Estimated by a model fitted to DFT

1. L12 ScRh₃(110) on orthorhombic Ni₂Ge(100): ML-r²SCAN+rVV10 work per unit area to separate the interface into two free surfaces 4.16 J m-2
2. hexagonal VB₂(101̄2) on B2 YAg(100): ML-r²SCAN+rVV10 work per unit area to separate the interface into two free surfaces 3.68 J m-2
3. Pmmn TaNi3(010) on Cmcm TaB(111): ML-r²SCAN+rVV10 work per unit area to separate the interface into two free surfaces 5.16 J m-2
4. P63/mmc Ta3AlC2(0001) on Immm Rb2PtS2(001): ML-r²SCAN+rVV10 (remark: this method failed a lab check: work of separation) work per unit area to separate the interface into two free surfaces 0.64 J m-2
5. Fm-3m K2Te(111) on C2/c SrAl4O7(110): ML-r²SCAN+rVV10 work per unit area to separate the interface into two free surfaces 0.72 J m-2
6. cubic V₃Si(111) on hexagonal Ti₂GaC(0001): ML-r²SCAN+rVV10 work per unit area to separate the interface into two free surfaces 3.96 J m-2
7. cubic LuPd(111) on tetragonal TiGa₃(101): ML-r²SCAN+rVV10 work per unit area to separate the interface into two free surfaces 2.82 J m-2
8. P63/mmc Al5C3N(0001) on R-3m KLaO2(0001): ML-r²SCAN+rVV10 work per unit area to separate the interface into two free surfaces 0.28 J m-2
9. P-3m1 Ni2In3(10-10) on Pmmn Cu3Sn(021): ML-r²SCAN+rVV10 work per unit area to separate the interface into two free surfaces 2.64 J m-2
10. tetragonal CoSn₂(110) on orthorhombic BaCO₃(001): ML-r²SCAN+rVV10 (remark: this method failed a lab check: work of separation) work per unit area to separate the interface into two free surfaces 0.43 J m-2
11. rhombohedral NiS(112̄0) on cubic NbO(100): ML-r²SCAN+rVV10 work per unit area to separate the interface into two free surfaces 2.95 J m-2
12. tetragonal TiSb₂(101) on D03 Fe₃Si(111): ML-r²SCAN+rVV10 work per unit area to separate the interface into two free surfaces 3.14 J m-2
13. cubic CsPbBr₃(100) on trigonal TiS₂(0001): ML-r²SCAN+rVV10 work per unit area to separate the interface into two free surfaces 0.35 J m-2
14. tetragonal PtS(112) on α-SeO₂(100): ML-r²SCAN+rVV10 work per unit area to separate the interface into two free surfaces 0.61 J m-2
15. antifluorite Rh₂P(110) on rhombohedral NaYS₂(101̄1): ML-r²SCAN+rVV10 (remark: this method failed a lab check: work of separation) work per unit area to separate the interface into two free surfaces 1.11 J m-2
16. Pm-3m LaPd3(110) on Pm-3n Nb3Pt(110): ML-r²SCAN+rVV10 work per unit area to separate the interface into two free surfaces 4.12 J m-2
17. cubic Ni₃Ge(110) on cubic V₃Sb(100): ML-r²SCAN+rVV10 work per unit area to separate the interface into two free surfaces 4.82 J m-2
18. bismite-type Bi₂O₃(1̄01)/Rh(111) interface: ML-r²SCAN+rVV10 (remark: this method failed a lab check: a work of adhesion's change between two substrates) reversible work per unit area to separate the interface into two free surfaces 1.15 J m-2
19. cubic Cu₃Au(110) on bcc Li(100): ML-r²SCAN+rVV10 work per unit area to separate the interface into two free surfaces 2.5 J m-2
20. cubic FeCo(110) on cubic SrTiO₃(100): ML-r²SCAN+rVV10 (remark: this method failed a lab check: work of separation) work per unit area to separate the interface into two free surfaces 1.78 J m-2
21. tetragonal TiAlN₂(001) [rock salt (100)] on cubic GeTe(110): ML-r²SCAN+rVV10 (remark: this method failed a lab check: work of separation) work per unit area to separate the interface into two free surfaces 1.39 J m-2
22. fcc Cu(111) on orthorhombic Gd₃NbO₇(111): ML-r²SCAN+rVV10 (remark: this method failed a lab check: work of separation) work per unit area to separate the interface into two free surfaces 1.09 J m-2
23. TiAl(101) on PtSi(011) (MnP structure): ML-r²SCAN+rVV10 (remark: this method has passed no lab check, and failed one on pairs that react) reversible work per unit area to separate the interface into two free surfaces 2.93 J m-2
24. 1T-PdTe₂(0001) on cubic BAs(110): ML-r²SCAN+rVV10 (remark: this method failed a lab check: work of separation) work per unit area to separate the interface into two free surfaces 0.62 J m-2